Surrogate-model predictions

4H-SiC (P63mc), nearest-neighbour configuration of Bi occupying one C site and the O interstitial by ML-predicted HSE06 (remark: shallow levels aren't counted) -> energy of the +3/+2 transition above the valence band top 0.14 eV
β-Ga2O3, nearest-neighbor pair of Sn in place of one Ga atom and a N atom occupying an O site by ML-HSE06 (remark: shallow levels aren't counted) -> +2/+1 thermodynamic level (from VBM) 1.1 eV
Hf0.5Zr0.5O2 in hafnia's polar orthorhombic form, with Hf and Zr in alternate (001) planes, Fe on the Hf site next to substitutional Hf on the Zr sublattice by ML-estimated HSE06 (remark: shallow levels aren't counted) -> transition level above valence band (-2/-3) 5.29 eV
bixbyite In2O3, complex of a Ca atom occupying an In site and Si at an In site by estimated HSE06 (remark: shallow levels aren't counted) -> E(+1/0) − E_VBM 0.7 eV
diamond-cubic Ge, Li substituting for Ge next to Zn at a site normally held by Ge by ML-HSE06 (remark: shallow levels aren't counted) -> transition level above valence band (-1/-2) 0.2 eV
alpha-SnO (P4/nmm), interstitial H next to interstitial vanadium (V, which isn't a vacancy) by ML-hybrid DFT (HSE06) (remark: shallow levels aren't counted) -> transition level above valence band (+4/+2) 0.14 eV
cuprite Cu2O, nearest-neighbor pair of an extra, interstitial Cr atom and Ga in place of one O atom by ML-predicted HSE06 (remark: shallow levels aren't counted) -> transition level above valence band (0/-1) 2.02 eV
hexagonal La2O3, 1NN complex of an extra Mn atom between lattice sites with Al occupying one La site by surrogate HSE06 (remark: shallow levels aren't counted) -> ε(+5/+4) above the valence band maximum 1.04 eV
zinc-blende BAs, Ga atom occupying a B site beside a Be_B substitution by ML-HSE06 (remark: shallow levels aren't counted) -> thermodynamic 0/-1 level above the valence band 0.14 eV
α-quartz SiO2, complex of substitutional Be on the Si sublattice and a V_Si vacancy by estimated HSE06 (remark: shallow levels aren't counted) -> -2/-4 level, VBM-referenced 5.66 eV
bixbyite Sc2O3, Zn on Sc's site next to a vacancy of O by ML-predicted HSE06 (remark: shallow levels aren't counted) -> -2/-3 thermodynamic level (from VBM) 5.59 eV
alpha-quartz GeO2 (P3121), Sc_Ge substitution next to a cobalt atom at an interstitial site by estimated HSE06 (remark: shallow levels aren't counted) -> energy of the +2/+1 transition above the valence band top 0.46 eV
tungstenite (WS2) (P63/mmc), hafnium replacing a tungsten atom next to titanium substituting for tungsten by ML-predicted HSE06 (remark: shallow levels aren't counted) -> thermodynamic charge transition level (-2/-3) from the valence band 1.31 eV
cubic diamond (C), complex of P substituting for C and a H_i interstitial by estimated HSE06 (remark: shallow levels aren't counted) -> +2/+1 thermodynamic level (from VBM) 0.53 eV
rutile TiO2 (P42/mnm), Mo-on-Ti substitution paired with Ca on the Ti sublattice at nearest-neighbour distance by ML-predicted HSE06 (remark: shallow levels aren't counted) -> 0/-1 charge-state transition energy above the VBM 2.44 eV
α-Al2O3, Fe on Al's site next to Ge on Al's site by surrogate HSE06 (remark: shallow levels aren't counted) -> 0/-2 level, VBM-referenced 6.02 eV
wurtzite AlN, N interstitial with Mn occupying one Al site as its nearest neighbour by ML-predicted HSE06 (remark: shallow levels aren't counted) -> transition level above valence band (0/-1) 2.77 eV
β-silicon nitride, complex formed by vanadium in an interstitial position and Be on the Si site by ML-estimated HSE06 (remark: shallow levels aren't counted) -> (1-/2-) thermodynamic transition level above the valence band edge 5.36 eV
fluorite CaF2, nearest-neighbour pair of the Se_F substitutional defect and the F interstitial by surrogate HSE06 (remark: shallow levels aren't counted) -> energy of the -1/-2 transition above the valence band top 5.06 eV
bixbyite Y2O3, Cl at an O site next to Sc replacing an Y atom by ML-HSE06 (remark: shallow levels aren't counted) -> (+3/+2) level measured from the valence band maximum 0.35 eV
monoclinic HfO2, C occupying one Hf site in the first coordination shell of interstitial Li by ML-predicted HSE06 (remark: shallow levels aren't counted) -> -3/-5 charge-state transition energy above the VBM 5.5 eV
wurtzite GaN, As on N's site next to F on N's site by ML-HSE06 (remark: shallow levels aren't counted) -> (+2/0) level measured from the valence band maximum 2.37 eV
diamond cubic Si (Fd-3m), complex of titanium substituting for silicon and zinc in place of one silicon atom by surrogate HSE06 (remark: shallow levels aren't counted) -> location of ε(0/-1) above the valence band edge 0.49 eV
bulk 2H-MoS2, first-neighbour pair formed by the P-on-Mo substitution and Nb occupying one Mo site by ML-HSE06 (remark: shallow levels aren't counted) -> transition level above valence band (0/-1) 0.12 eV